Estimates, from a fitted model

ML-estimated nanoindentation hardness [GPa]:
Ir0.93Pt0.03Ag0.0005Cu0.0095Te1.98S0.04Bi0.01, 2.4
YAgTeS, 1.9
FeYNiCr, 4.6
TaSi2Ni, 10
Ca3Si2, 3.4
Rb6Mg2Se5, 0.76
NdSiRh3, 4.9
Fe5Pd (P-3m1), 3.1
Zn3Bi (Pm-3n), 1.6
Y6Ga2GeS14, 4.7
SrLuCuS2.7O0.3, 3.3
V1.82Fe0.08Sc0.0686Lu0.0014Mn0.03O3, 13
Zr3.8S0.2Al3, 7.2
Co0.9Fe0.1TiO3, 7.0
CaNi9Sb2, 5.6
Ge12S, 5.1
Pd3W, 4.4
Al4Ru3, 7.7
Ni0.9Ru0.1Sb2, 5.0
Mn0.47Fe0.53NiGe, 4.1
Eu2.98Nd0.02Sc1.994Cr0.006Ga3O12, 11
ErCrMn4, 6.4
ZrZn4, 4.0
Rb2BeCl4, 0.57